Machine-learning estimates, not calculations

Within estimated r²SCAN+rVV10, MgB2(10-11) [P6/mmm] on a HfSe3(001) [P21/m] substrate (remark: this method failed a lab check: work of separation) is found to have a work of separation per unit area of 1.06 J m⁻². Within estimated r²SCAN+rVV10, TaB2(10-11) [P6/mmm] on a BaSiO3(001) [P212121] substrate (remark: this method failed a lab check: work of separation) is found to have a work of separation per unit area of 0.74 J m⁻². TbNiSb(100) [F-43m] on an InSb(100) [F-43m] substrate was studied in estimated r²SCAN+rVV10, where its work of separation per unit area equals 1.66 J m⁻². PdCoO2(01-15) [R-3m] on a Ti3AlC2(0001) [P63/mmc] substrate was studied in estimated r²SCAN+rVV10, where its work of separation per unit area equals 5.08 J m⁻². Within estimated r²SCAN+rVV10, TmOI(001) [P4/nmm] on a Sr2Nb2O7(010) [Cmc21] substrate is found to have a work of separation per unit area of 0.3 J m⁻². Within estimated r²SCAN+rVV10, Os(10-10) [P63/mmc] on an Au(111) [Fm-3m] substrate is found to have a work of separation per unit area of 3.19 J m⁻². R32 Ni3Se2(11-20) on P21/m TiS3(001) was studied in estimated r²SCAN+rVV10 (remark: this method failed a lab check: work of separation), where its work of separation per unit area equals 1.77 J m⁻². Within estimated r²SCAN+rVV10, SiSe2(100) [Ibam] on a BiNbO4(010) [Pnna] substrate is found to have a work of separation per unit area of 0.18 J m⁻². Within estimated r²SCAN+rVV10, Ba2HfS4(110) [I4/mmm] on a SrMg2As2(10-11) [P-3m1] substrate is found to have a work of separation per unit area of 0.75 J m⁻². BaNbO3(100) [Pm-3m] on a BaMoO3(110) [Pm-3m] substrate was studied in estimated r²SCAN+rVV10, where its work of separation per unit area equals 1.72 J m⁻². Within estimated r²SCAN+rVV10, Mo3Si(110) [Pm-3n] on a Sn(110) [I41/amd] substrate is found to have a work of separation per unit area of 3.57 J m⁻². Ge2ON2(110) [Cmc21] on a Ca2GeO4(010) [Pnma] substrate was studied in estimated r²SCAN+rVV10, where its work of separation per unit area equals 1.98 J m⁻². Within estimated r²SCAN+rVV10, CoSi(100) [P213] on an Y5Ge3(10-10) [P63/mcm] substrate is found to have a work of separation per unit area of 2.87 J m⁻². NaErS2(10-14) [R-3m] on a CaZrO3(010) [Pnma] substrate was studied in estimated r²SCAN+rVV10, where its work of separation per unit area equals 1.53 J m⁻². Within estimated r²SCAN+rVV10, R-3m Sb(0001) on Pnma LaInO3(110) (remark: this method failed a lab check: work of separation) is found to have a work of separation per unit area of 0.43 J m⁻². Within estimated r²SCAN+rVV10, GaAsO4(01-12) [P3121] on a SiO2(100) [P41212] substrate is found to have a work of separation per unit area of 2.62 J m⁻². Nb3Si2(110) [P4/mbm] on an Er(0001) [P63/mmc] substrate was studied in estimated r²SCAN+rVV10, where its work of separation per unit area equals 3.66 J m⁻². Within estimated r²SCAN+rVV10, KZnF3(100) [Pm-3m] on a Rb2CaH4(001) [I4/mmm] substrate is found to have a work of separation per unit area of 0.56 J m⁻². InSe(0001) [R3m] on a K2PdCl6(111) [Fm-3m] substrate was studied in estimated r²SCAN+rVV10, where its work of separation per unit area equals 0.24 J m⁻². P-421c Pd4Se(100) on Fd-3m LuRh2(110) was studied in estimated r²SCAN+rVV10, where its work of separation per unit area equals 3.97 J m⁻². Within estimated r²SCAN+rVV10, In2Ge2O7(010) [C2/m] on a BaTe(100) [Fm-3m] substrate is found to have a work of separation per unit area of 1.14 J m⁻². Within estimated r²SCAN+rVV10, MoP(10-10) [P-6m2] on a V3Si(100) [Pm-3n] substrate is found to have a work of separation per unit area of 4.36 J m⁻². Within estimated r²SCAN+rVV10, TaB(001) [Cmcm] on a KSmS2(10-14) [R-3m] substrate (remark: this method failed a lab check: work of separation) is found to have a work of separation per unit area of 1.46 J m⁻². P63/mmc BaAgSb(10-10) on P-3m1 PtS2(0001) was studied in estimated r²SCAN+rVV10, where its work of separation per unit area equals 0.78 J m⁻².